Output of a DFT surrogate (not simulated directly)

ML-hybrid DFT (HSE06) run on monoclinic CdAl2Te4 in P2/m, #10 finished: electronic dielectric constant = 7.11
ML-DFT (r2SCAN) run on As–Se–S glass (47 at.% As, 16 at.% Se and 37 at.% S) (remark: a learned potential made the glass) finished: static relative permittivity = 10.0